Machine-learning estimates for known or invented materials (not simulated directly)

ML-r²SCAN gives the (100) surface of GdSnTaO6 (Pna21) (from the bulk band edges) an ionization energy of 7.49 eV.

ML-HSE06 predicts that amorphous germanium-arsenic-sulfur (14 at.% Ge, 28 at.% As and 58 at.% S) (remark: a learned potential made the glass) has a predicted electronic band gap ignoring tail states of 2.80 eV.

ML-HSEsol gives thallium iridate pyrochlore a predicted bandgap energy of 0.00 eV.

ML-r²SCAN+rVV10 gives the PdCl$_2$ bilayer (remark: this method failed a lab check) a separation work of 0.258 J m⁻².